Estimates, from a fitted model

Columns: ML-estimated band gap [eV]; ML-estimated incompressibility [GPa]
Ba0.59Sr1.41ZnWO6 is 3.61 140
Cd$_3$InSe$_4$Br is 2.05 32
CaS$_{0.9}$Se$_{0.1}$ is 4.28 62
SrMgSF is 2.76 62
NbCuS$_3$ (Pnma) is 1.05 44
K2Cu2SiTe4 is 1.66 24
CdGeAs$_{1.98}$P$_{0.02}$ is 0.60 69
Cd$_2$SbN$_3$ is 1.10 110
Co3Sb3FO10 (Pca21) is 2.66 160
BaAg$_2$In$_6$SnS$_{13}$ is 1.88 48
Sr$_3$P$_3$N$_7$ is 4.28 110
Na$_5$H$_3$TeO$_5$ is 3.65 29
Ba$_{0.94}$Ca$_{0.06}$B$_2$S$_6$ is 3.29 26
CsNdSe2 is 2.95 36
Cs3In7O12 is 2.88 90
Be2Si0.8Ge0.2O4 is 7.79 190
Eu$_2$ZnSn$_{0.08}$Ge$_{1.92}$S$_6$O is 2.33 49
BiSBr$_{0.04}$Cl$_{0.96}$ is 1.90 30
CsHoHgSe$_3$ (Cmcm) is 2.46 28
NaNd4Ta3In2O17 is 4.24 150
Ba$_2$Cr$_{0.2}$In$_{0.8}$SbSe$_5$ is 1.68 41
HfZnPN is 1.45 140
CuGeIrSe$_4$ is 0.75 71
CdBi$_4$F$_4$Se is 1.34 50
K$_3$Ag$_3$Se$_2$O$_7$ is 3.14 35
Pr2Y3Lu2Nb3O18 is 3.88 140
Cu$_2$AgPS$_4$ (I$\bar{4}$2m) is 2.46 80
Ba$_{0.5}$LaSr$_{1.5}$SbO$_6$ is 4.12 120
Na2SrSn0.95Ge0.05S4 is 3.18 30
GdGa$_3$S$_6$ is 2.80 56
TlErMnSe$_3$ (Cmcm) is 1.56 39
NaTa$_2$PSe$_{10}$ is 1.44 22